A fitted model's guesses for real and hypothetical materials:

When ULuNd6 (space group No. 221) is calculated with ML-r2SCAN meta-GGA, the incompressibility is 34 GPa. We ran ML-r2SCAN meta-GGA on CuAl11Sc3Y15 (space group No. 8) and found that its bulk resistivity at room temperature is 159 μΩ·cm. We ran ML-r2SCAN+rVV10 on the (111) surface of SrLu2S4 (space group Cmcm) and found that its IP is 5.7 eV. When TiHf3Sr4O12 (space group No. 2) is calculated with ML-r2SCAN meta-GGA, the incompressibility is 172 GPa. We ran ML-r2SCAN+rVV10 on InSbTe2 (space group R3m) and found that its G is 16 GPa. When CuLi4Sm (space group No. 216) is calculated with ML-r2SCAN meta-GGA, the incompressibility is 29 GPa. When MgRuF6 (space group R-3) is calculated with ML-r2SCAN meta-GGA (remark: without LO-TO splitting), the highest-frequency Γ mode without LO–TO splitting is 643 1/cm. We ran ML-G0W0 with spin-orbit coupling on HfDy2O5 (space group No. 15) (remark: 4f levels left out) and found that its predicted band gap is 6.3 eV. We ran ML-r2SCAN+rVV10 with HSE06 band edges on Fddd BaAu2P4(011) covered by Pn-3m SiC2N4(100) and found that its hole barrier from SiC2N4 into BaAu2P4 is -2.3 eV. We ran ML-r2SCAN meta-GGA on YNaF4 (space group No. 123) (at 300 kelvin) and found that its kL (no isotope scattering) is 5 W/m-K. When a (1 1 -2)-oriented Sn7Au5 surface (space group No. 12) is calculated with ML-r2SCAN+rVV10, the work function φ is 4.4 eV. We ran ML-r2SCAN meta-GGA on ScAu2In3 (space group Pmc21) and found that its predicted band gap is 0.0 eV. We ran ML-r2SCAN with HSE06 band edges on LaPt5 on CdTe(001) (remark: this method failed a lab check) and found that its Schottky barrier Φn is 0.4 eV. We ran ML-r2SCAN+rVV10 on Pm-3m Ni3Si(111) on P63/m Si3N4(10-10) (remark: this method failed a lab check) and found that its ideal work of separation is 2.7 J m-2. We ran ML-DD-RSH-CAM on As vacancy in SrZn2(AsO4)2 (space group P21/c) (remark: further charges may be stable) and found that its (0/1−) acceptor level above the valence band is 4.7 eV. We ran ML-r2SCAN on a learned potential's paths on O vacancy diffusion in RhSrBaO3 (space group No. 12) (path: the easiest) and found that its migration barrier is 1.4 eV. When orthorhombic Zr3N4 is calculated with ML-r2SCAN meta-GGA, the effective hole mass is 0.9 mₑ. When Sr3Sc2CoSi12Pt2 (space group P3) is calculated with ML-r2SCAN meta-GGA, the ΔHf is -0.6 eV per atom. When Rb20H5Br5Cl6F4 (space group No. 10) is calculated with ML-r2SCAN+rVV10, the effective hole mass is 18 mₑ. When CaZnS2O8 (space group No. 14) is calculated with ML-r2SCAN meta-GGA, the G is 34 GPa. We ran ML-r2SCAN+rVV10 on BiHgSb (space group No. 156) and found that its G is 14 GPa. We ran ML-r2SCAN meta-GGA on the amorphous SiO2/HfO2 interface with 3.6×10¹⁴ radium atoms per cm² added as an oxide layer (remark: a learned potential made the glass; this method failed a lab check; the HfO2 is largely crystalline) and found that its ΔVT is -1.12 V. When amorphous Si0.73La0.2Ta0.07O0.968N0.645 is calculated with ML-r2SCAN meta-GGA (remark: a learned potential made the glass), the formation energy per atom (ΔEf) is -2.3 eV per atom. We ran ML-r2SCAN meta-GGA on amorphous SiO2/HfO2 with an oxide layer of 75% V and 25% Ca (remark: a learned potential made the glass; this method failed a lab check; the HfO2 is largely crystalline) and found that its ΔVT is -0.36 V. We ran ML-r2SCAN meta-GGA on amorphous Sb38K21Se41 (remark: a learned potential made the glass) and found that its zero-frequency dielectric constant is 23. When amorphous Y19Se31Te50 is calculated with ML-r2SCAN with HSE06's shift (remark: a learned potential made the glass; this method failed a lab check), the predicted Tauc bandgap Eg is 1.0 eV. When Sc2CuSb (space group Cmmm) is calculated with ML-r2SCAN meta-GGA, the ΔHf is -0.6 eV per atom. When a neutral Li vacancy in Li5Mg6Ti2Ni6O18 (space group P1) (Li-rich) is calculated with ML-r2SCAN meta-GGA, the E_form is 2.1 eV. We ran ML-r2SCAN with HSE06's shift on amorphous Hf47La32Cu21 oxide (remark: a learned potential made the glass; this method failed a lab check) and found that its predicted Tauc bandgap Eg is 4.4 eV. When C14H9ZnNO5 (space group No. 4) is calculated with ML-r2SCAN+rVV10, the electron effective mass m* is 9 mₑ. We ran ML-r2SCAN meta-GGA on a neutral Sr vacancy defect in Co11Sr3 (space group No. 71) (Sr-rich conditions) and found that its E_form is 1.3 eV. We ran ML-r2SCAN+rVV10 on a (3-1-21)-oriented Al3LuTe6 surface (space group No. 163) and found that its IP is 5.7 eV.